ML-DFT (r2SCAN) predicts that CaCu2Si2O7 (Pnma, No. 62) has a vibrational Helmholtz free energy at 600 K of -19 meV atom⁻¹.

ML-r2SCAN+U gives MgFeO2 (Pmn2_1, No. 31) a vibrational Helmholtz free energy at 600 K of -44 meV atom⁻¹.

ML-DFT (r2SCAN) gives Hf4Ru5In (R-3m, No. 166) a vibrational Helmholtz free energy at 600 K of -160 meV atom⁻¹.

ML-r2SCAN+U predicts that Zn2Pb3O8 (C2/m, No. 12) has a vibrational Helmholtz free energy at 600 K of -79 meV atom⁻¹.

ML-DFT (r2SCAN) predicts that NiCr3S6 (R-3, No. 148) has a vibrational Helmholtz free energy at 600 K of -103 meV atom⁻¹.

ML-DFT (r2SCAN) predicts that Zr2Ga3Cu (P6_3/mmc, No. 194) has a vibrational Helmholtz free energy at 600 K of -155 meV atom⁻¹.

ML-r2SCAN+rVV10 gives Ru6H12N6O10Sr (P-1, No. 2) a vibrational Helmholtz free energy at 600 K of 71 meV atom⁻¹.

ML-r2SCAN+rVV10 predicts that CuPoGeSe (P4_2/ncm, No. 138) has a vibrational Helmholtz free energy at 600 K of -210 meV atom⁻¹.

ML-DFT (r2SCAN) predicts that barium aluminum niobate (R-3m, No. 166) has a vibrational Helmholtz free energy at 600 K of -60 meV atom⁻¹.

ML-DFT (r2SCAN) predicts that Mg2P2O7 (P-1) has a vibrational Helmholtz free energy at 600 K of 11 meV atom⁻¹.

ML-DFT (r2SCAN) predicts that KRbHfH12N6 (R-3c, No. 167) has a vibrational Helmholtz free energy at 600 K of 108 meV atom⁻¹.

ML-r2SCAN+U predicts that AgIn(PO4)2 (P-1, No. 2) has a vibrational Helmholtz free energy at 600 K of -21 meV atom⁻¹.

ML-r2SCAN+rVV10 gives Rb2Al2Se7 (C2/c, No. 15) a vibrational Helmholtz free energy at 600 K of -195 meV atom⁻¹.

ML-r2SCAN+rVV10 gives In2GeSb4N10 (P4_2/mbc, No. 135) a vibrational Helmholtz free energy at 600 K of -37 meV atom⁻¹.

ML-r2SCAN+rVV10 predicts that KSnCl3 (P21/c) has a vibrational Helmholtz free energy at 600 K of -215 meV atom⁻¹.

ML-r2SCAN+U gives BaMnSbO6 (P312) a vibrational Helmholtz free energy at 600 K of -64 meV atom⁻¹.